Q: What does ML-r2SCAN give for the (01-15) face of LaMg2Co9 (space group R-3m, no. 166)?
A: The work function φ is 3.61 eV.

Q: What does ML-r2SCAN give for MoSi2 on an AlN(0001) substrate?
A: The interfacial energy is 2.83 J/m^2.

Q: What does ML-r2SCAN give for the (001) face of NdZrSb (space group I4/mmm, no. 139)?
A: The surface energy per unit area is 0.77 J/m^2.

Task: estimate the ML-r2SCAN result for cattierite (CoS2).
Answer: shear elastic modulus 75 GPa